Estimated by a model fitted to DFT

When the Ta_Zn-C_i pair in ZnTe [F-43m] is calculated with ML-HSE06, the binding energy (Fermi level at the conduction band's bottom) is 0.51 eV.
When Ti migration by the interstitial mechanism in ZnO [P63mc] (wurtzite, charge +4) is calculated with ML-estimated HSE06, the migration barrier is 1.56 eV.
We ran ML-predicted HSE06 on a nearest-neighbor pair of tin substituting for gallium and an As_Ga substitution in zinc-blende GaSb and found that its binding energy (positive if they attract) (between neutral defects) is 0.12 eV.
When the Be_Mo-Li_i complex in 2H-MoS2 [P63/mmc] is calculated with ML-HSE06 (remark: shallow levels aren't counted), the distance of the 0/-1 level below the conduction band is 1.4 eV.
When P at a site normally held by In with Lu occupying one In site as its nearest neighbour in bixbyite In2O3 [Ia-3] is calculated with ML-estimated HSE06, the binding energy, neutral complex from neutral partners is 0.29 eV.
When substitutional Co on the Si sublattice diffusing with a Si vacancy in TiSi2 (C54) is calculated with ML-estimated r2SCAN, the migration energy is 1.24 eV.
We ran ML-predicted HSE06 on the first-neighbour pair formed by Se at a site normally held by P and the F interstitial in zinc-blende GaP [F-43m] and found that its binding energy evaluated at the valence band's top is -0.29 eV.
We ran estimated HSE06 on an extra N atom between lattice sites adjacent to the Al_Hf substitutional defect in monoclinic HfO2 (remark: shallow levels aren't counted) and found that its location of ε(0/-2) above the valence band edge is 3.07 eV.